| Crystal | Space group | Case | Method | Remark | Result |
|---|---|---|---|---|---|
| triclinic Ge3Se4 | P-1, No. 2 | - | ML-HSE06, on the structure from r2SCAN+rVV10 | - | HSE06 electronic dielectric constant 9.5 |
| tetragonal Zr4PtZn | I422, No. 97 | neutral vacancy on the zinc sublattice (V_Zn), Zn-rich chemical potentials | ML-DFT (PBEsol) | - | defect formation energy 1.93 eV |
| monoclinic ZnCd2S3 | Cc, No. 9 | - | ML-HSEsol | - | εs 8.5 |
| melt-quenched amorphous Fe-Na-Cr (19 at.% Na and 6 at.% Cr, balance Fe) | - | - | ML-r2SCAN meta-GGA | a learned potential made the glass | formation energy E_f 0.30 eV/atom |
| rhombohedral Sr2TiGeO6 | R-3, No. 148 | - | ML-r2SCAN meta-GGA | - | εs 34.7 |
| glassy hafnium indium oxide (Hf0.62In0.38O1.81) | - | - | ML-r2SCAN+rVV10 | a learned potential made the glass | mass density ρm 8.52 g/cm^3 |
| monoclinic Ra2SiO4 | C2/m, No. 12 | - | ML-r2SCAN meta-GGA | - | mean linear CTE at 300 K 13.3 10⁻⁶/K |
| tetragonal LiBePS4 | I-4, No. 82 | - | ML-r2SCAN meta-GGA | - | predicted Eg 3.02 eV |
| triclinic LiCdAlO3 | P-1, No. 2 | at a temperature of 300 K | ML-r2SCAN meta-GGA | - | lattice contribution to thermal conductivity in the isotopically pure limit 8.3 W m⁻¹ K⁻¹ |
| rhombohedral LiMgScTeSe2(10-11) surface | R3m, No. 160 | - | ML-r2SCAN meta-GGA | - | E_vac − E_VBM 5.01 eV |
| rhombohedral CaMg(CO3)2 | R-3, No. 148 | lithium-for-magnesium substitution (Li_Mg) | ML-HSE06 hybrid DFT | further charges may be stable | (0/-1) charge transition level above the VBM 0.81 eV |
| CuPd(110) bonded to NaTaO3(120) (orthorhombic perovskite structure) | - | - | ML-r2SCAN+rVV10 with HSE06 band edges | - | electron injection barrier 0.52 eV |